# Predictions of a model fitted to DFT (not calculations)

We ran ML-r²SCAN on MgPa2CO4 in No. 166 and found that its bulk modulus B_0 is 179 GPa. We ran ML-r²SCAN on TiNiCo2Pt2Al2 in No. 115 and found that its bulk modulus B_0 is 199 GPa. When Sn2GeTe4 in No. 12 is calculated with ML-r²SCAN, the bulk modulus B_0 is 30 GPa. We ran ML-r²SCAN on Rh6Zn5As in No. 71 and found that its bulk modulus B_0 is 199 GPa. We ran ML-r²SCAN on Sc4Hf3O12 in No. 1 and found that its bulk modulus B_0 is 195 GPa. We ran ML-r²SCAN on LiTaSiO5 in Pnma and found that its bulk modulus B_0 is 118 GPa. We ran ML-r²SCAN on Cs3BiF6 in No. 38 and found that its bulk modulus B_0 is 23 GPa. We ran ML-r2SCAN+U on CsNa2Ca3Co3F18 in No. 2 and found that its bulk modulus B_0 is 48 GPa.